Estimated by a model fitted to DFT

compound & space group & case & theory & remark & result \\
\hline
polar orthorhombic HfO2 & - & Mo on Hf's site next to Si on Hf's site & surrogate HSE06 & shallow levels aren't counted & location of ε(-5/-6) above the valence band edge 5.78 eV \\
theta-Al2O3 & - & W at an Al site beside Na on the Al site & ML-HSE06 & shallow levels aren't counted & transition level above valence band (0/-1) 3.7 eV \\
4H-SiC & P63mc & Cl on C's site next to interstitial Fe & ML-predicted HSE06 & shallow levels aren't counted & transition level above valence band (+1/0) 2.35 eV \\